Rough figures, taken from calculations and perturbed at random

## wurtzite GaN (P63mc), Mn on Ga's site next to interstitial H
approximate HSE06 results
pairing energy for neutral pair from neutral constituents (isolated defects minus complex): 2.69 eV

## 4H-silicon carbide, carbon–silicon divacancy
approximate HSE06 results
charge-state transition level (1+/0) referenced to the VBM: 1.37 eV

## rock-salt magnesium oxide, migration of the Pd interstitial, +2 charge state
approximate HSE06 results
migration barrier in all three dimensions: 0.63 eV

## α-quartz silica, C-on-Si substitution neighboring a F interstitial defect
approximate HSE06 results
remark: C_Si–F_i(+1) can rearrange into a lower defect; C_Si–F_i can rearrange into a lower defect; F_i(+1) can rearrange into a lower defect; F_i can rearrange into a lower defect
pairing energy for C(Si)^{0} + F(i)^{1+} → (C(Si)-F(i))^{1+} (isolated defects minus complex): 2.25 eV

## beta-gallium oxide, Al-on-Ga substitution neighboring a Zn-on-Ga substitution
approximate HSE06 results
acceptor ionization energy (0/1−): 0.91 eV

## monoclinic zirconia (P21/c), Sr-on-Zr substitution neighboring a Sr-on-Zr substitution
approximate HSE06 results
remark: the host may rearrange around Sr_Zr–Sr_Zr(-2)
charge-state transition level (2−/4−) referenced to the VBM: 1.62 eV

## monoclinic hafnium oxide, Ca-on-Hf substitution neighboring a Sn-on-Hf substitution
approximate HSE06 results
remark: the host may rearrange around Ca_Hf–Sn_Hf(0); the host may rearrange around Ca_Hf(0)
pairing energy for Ca(Hf)^{0} + Sn(Hf)^{0} → (Ca(Hf)-Sn(Hf))^{0} (isolated defects minus complex): 0.72 eV

## C (Fd-3m), Mg on C's site next to a vacancy of C
approximate HSE06 results
pairing energy for Mg(C)^{1-} + V(C)^{1-} → (Mg(C)-V(C))^{2-} (isolated defects minus complex): 7.85 eV